Estimates for ideal, clean interfaces

P63/mmc Tm(0001) on Im-3m Nb(110) by ML-predicted r2SCAN+rVV10 → work of separation 3.2 J m-2
Pm-3n Nb3Te(110) on I41md TaAs(103) by ML-predicted r2SCAN+rVV10 → work of separation 3.6 J m-2
orthorhombic PtGeSe(010)/cubic NbRuSb(110) interface by ML-predicted r2SCAN+rVV10 → work of separation 1.9 J m-2
cubic AgBr(100)/cubic SrF2(111) interface by ML-predicted r2SCAN+rVV10 → work of separation 0.3 J m-2
tetragonal V5Si3(100)/tetragonal Mn2Au(001) interface by ML-predicted r2SCAN+rVV10 → work of separation 4.3 J m-2
Ti(0001) on VSi2(0001) (C40 structure) by ML-predicted r2SCAN+rVV10 (remark: this method has passed no lab check, and failed one on pairs that react) → work of separation 4.7 J m-2
cubic Tl2PtCl6(111)/orthorhombic BaH2(001) interface by ML-predicted r2SCAN+rVV10 → work of separation 0.6 J m-2
Al(111) on ReB2(10−10) (rhenium diboride structure) by ML-predicted r2SCAN+rVV10 (remark: this method has passed no lab check, and failed one on pairs that react) → work of separation 3.5 J m-2
MAX-phase V2GaC(0001)/β-Ta2N(10-10) interface by ML-predicted r2SCAN+rVV10 → work of separation 4.4 J m-2
orthorhombic YSi(010)/hexagonal BaAgP(10-12) interface by ML-predicted r2SCAN+rVV10 (remark: this method failed a lab check: work of separation) → work of separation 1.4 J m-2
Fm-3m Co2MnGa(111) on P4/mmm NbRu(101) by ML-predicted r2SCAN+rVV10 → work of separation 4.7 J m-2
fcc Au(100)/anti-ThCr2Si2-type Gd2BiO2(103) interface by ML-predicted r2SCAN+rVV10 → work of separation 1.5 J m-2